Machine-learning estimates for possibly hypothetical materials (not simulated directly).

According to ML-HSE, the Se_{Cd} defect in CdSe (cadmium selenide) (F-43m) (remark: further charges may be stable) has a (+/0) charge transition level above the VBM of 0.51 eV. According to ML-GGA-PBEsol, Mg2Al3Ga4Ir8Pt6 (Pmm2) has an electrical resistivity at 300 K of 9.9 μΩ-cm. According to ML-r²SCAN, glassy strontium aluminum silicon oxide (Sr0.5Al0.36Si0.14O1.32) (remark: a learned potential made the glass) has an energy of formation (E_form) of -3.18 eV/atom. According to ML-r²SCAN, HfTiMnIr (F-43m) has a plasma energy of 2.54 eV. At the ML model of a dielectric-dependent hybrid + spin-orbit coupling level, the β-Al0.25In0.5Ga1.25O3/β-(Al0.625Ga0.375)2O3 heterojunction, pseudomorphic on β-Ga2O3(−201) (remark: this method failed a lab check) shows a valence band offset ΔEv (positive if lower in β-Al1.25Ga0.75O3) of 0.64 eV. According to ML-DD-RSH-CAM, the S_{P} defect in Sr3AlP3 (P63/m) (remark: further charges may be stable) has a (0/-) charge transition level above the VBM of 1.95 eV. At the ML-r²SCAN+rVV10 level, Ga3PSe3 (Pmn21) shows a modulus of rigidity (G) of 29.8 GPa. At the ML-r²SCAN+rVV10 level, Ni2InSb3 (P1) shows a formation energy of -0.16 eV/atom. At the ML-r²SCAN level, the Y–Ru antisite pair in Y2Ru2O7 (yttrium ruthenate) (Fd-3m) (charge: 0) shows a formation energy of a close antisite pair of 2.93 eV. According to ML-r²SCAN with hybrid band edges, amorphous BaS on 4H-SiC (remark: a learned potential made the glass; this method failed a lab check) has an electron injection barrier of -0.18 eV. According to ML-r²SCAN, Cu3Ga(11-20) (P63/mmc) has a surface energy per unit area of 1.40 J/m2. According to ML-r²SCAN with HSE06 band edges, the Si_{Te} defect in SiTe2 (silicon ditelluride) (P21/c) (remark: further charges may be stable) has a (0/-) charge transition level above the VBM of 1.17 eV. According to ML-r²SCAN, the Te–Ti antisite pair in half-Heusler FeTiTe (charge: 0) has a formation energy of a close antisite pair of 3.96 eV. At the ML-r²SCAN with HSE06 band edges level, F on O's site in Ca4LaO(BO3)3 (Cm) (remark: further charges may be stable) shows a (+/0) charge transition level above the VBM of 5.20 eV. According to ML-r²SCAN+rVV10, two-layer NbCoTe4 (remark: this method failed a lab check) has a work of adhesion (Wad) of 0.365 J/m2. According to ML-r²SCAN, quasi-harmonic to first order, Sr3Bi12O8F34 (Pmmn) has a mean linear thermal expansion coefficient at room temperature from r2SCAN of 18.1 10⁻⁶/K.